Learned estimates of DFT results for real and hypothetical materials

ML-r²SCAN+rVV10 run on amorphous (SnO2)0.7(WO3)0.22(ZnO)0.08 (remark: a learned potential made the glass) finished: modulus of elasticity = 100 GPa